a tetragonal AlGaAs$_2$ (112) [zincblende (110)]/tetragonal Sr$_4$As$_2$O (001) heterostructure was studied in ML-r2SCAN+rVV10 with HSE06 band edges, where its valence band discontinuity ΔE$_v$ (positive if higher in AlGaAs$_2$) equals -0.21 eV.

Fm-3m K2O(111) on F-43m GaP(111)A, fit 2 was studied in ML-r2SCAN+rVV10 with HSE06 band edges, where its valence band discontinuity ΔE$_v$ (positive if higher in K$_2$O) equals -0.33 eV.

Within ML-r2SCAN+rVV10 with HSE06 band edges, a cubic strontium fluoride (110)/cubic boron phosphide (110) heterostructure is found to have a valence band discontinuity ΔE$_v$ (positive if higher in SrF$_2$) of -3.06 eV.

Within ML-r2SCAN+rVV10 with HSE06 band edges, a monoclinic hafnium triselenide (001)/rhombohedral germanium telluride (11$\bar{2}$0) heterostructure is found to have a valence band discontinuity ΔE$_v$ (positive if higher in HfSe$_3$) of -0.77 eV.